Estimates from a network trained on simulations (not first-principles results):

We ran ML-r2SCAN on the (001) surface of DyPtGa (Pnma) and found that its electron work function is 3.36 eV.
We ran ML-r²SCAN, quasi-harmonic to first order on trirutile CoSb2O6 and found that its r²SCAN orientation-averaged coefficient of linear thermal expansion at 300 K is 4.7 ×10⁻⁶ K⁻¹.
When the Rh2Sb–diamond(100) interface is calculated with ML-r²SCAN with HSE06 band edges (remark: this method failed a lab check), the Schottky barrier height for electrons is 4.43 eV.
We ran ML-r2SCAN on F2 O24 S3 Si3 Sr10 (P-6) and found that its effective mass of electrons is 0.56 m0.
We ran ML-r2SCAN on Al1 Cu1 Rh6 V1 Zn3 (Fm-3m) and found that its free-carrier plasma frequency is 3.65 eV.
We ran ML-r²SCAN+rVV10 on the orthorhombic Ni2Si(001)/cubic CoSi2(110) interface (remark: this method failed a lab check) and found that its work per unit area to separate the interface into two free surfaces is 3.71 J m-2.
We ran ML-r²SCAN+U on B2 O7 Si2 (P21/c) and found that its ε(0) is 6.28.
When the (001) Pt2 Si2 Sm3 surface (Pmmn) is calculated with ML-r2SCAN, the electron work function is 2.63 eV.
When the (130) Li1 Mg3 Zn1 surface (Cmcm) is calculated with ML-r2SCAN, the surface formation energy is 0.78 J m-2.
When hexagonal AlN(11-20) with an orthorhombic Ba3GeO(010) overlayer is calculated with ML-r²SCAN+rVV10 with HSE06 band edges, the valence band discontinuity ΔE_v (positive if higher in Ba3GeO) is 3.49 eV.
We ran ML-r²SCAN+U on Mg30 Ni1 O32 Y1 (P4/mmm) and found that its shear elastic modulus is 123 GPa.
We ran ML-r2SCAN on Al6 C11 Sn6 Ti11 Zr14 (C2/m) and found that its formation energy from the elements is -0.79 eV per atom.
When B-C-Al-Si glass (42 at.% C, 8 at.% Al and 7 at.% Si, balance B, 2.937 g/cc) is calculated with ML-r²SCAN+rVV10 (remark: a learned potential made the glass), the Young's modulus E is 397 GPa.
We ran ML-r²SCAN+rVV10 on a two-layer BaNiF4 slab (remark: this method failed a lab check) and found that its energy per unit area required to separate the layers is 0.365 J m-2.
We ran ML-HSE06 on F36 In5 Li5 Na4 Rh4 (P-3m1) and found that its electronic contribution to the dielectric constant is 2.24.
When rhombohedral InSe(0001) with a tetragonal Si3Ge(210) [diamond structure (310)] overlayer is calculated with ML-r²SCAN+rVV10 with HSE06 band edges, the valence band discontinuity ΔE_v (positive if higher in Si3Ge) is 0.44 eV.